# Properties predicted by machine learning for known or invented materials (not first-principles results)

* ZrNbO4 (P-1): ML-HSE estimated bandgap energy 1.28 eV
* Tl2AgYBr6 (Fm-3m): ML-r²SCAN+rVV10 m_e* 0.49 m_e
* InSiTe3 (R-3), temperature: 300: ML-r²SCAN+rVV10 isotopically pure average lattice thermal conductivity at 300 K (r2SCAN, BTE) 2.04 W/(m K)
* carbon (P63/mmc), dilute In dopant: ML-r²SCAN+rVV10 solution enthalpy referenced to the pure solute element 7.61 eV